Formula  Functional  Volumetric mass density [g/cc]
amorphous Si50La31Ta19 oxynitride with 10% N  an ML model of a learned potential  4.88